Rough figures, taken from calculations and perturbed at random

formula  symmetry  system  theory  remark  result
ZnTe  F-43m  S migration by the interstitial mechanism, zinc-blende, charge -2  approximate r²SCAN  -  migration barrier in all three dimensions 0.65 eV
NiSi  Pnma  Pt migration by the vacancy mechanism, orthorhombic, on Ni's site, paired with a vacancy of Ni  approximate r²SCAN  -  migration barrier along [0 1 0] 2.27 eV
hexagonal La2O3  -  H diffusing interstitially, +1 charge state  approximate HSE06  -  E_m in the (0 0 1) plane 0.31 eV
corundum Al2O3  -  Ar diffusing interstitially, neutral  approximate HSE06  The lowest form's or the saddle's largest moves, in the smaller cell and then in HSE06, add up to over 0.8 Å, so HSE06's value is less sure  E_m in the (0 0 1) plane 1.09 eV
bulk 2H-Se2W  -  As diffusing interstitially, neutral, unpaired electrons: 1  approximate r²SCAN  -  E_m in the (0 0 1) plane 0.34 eV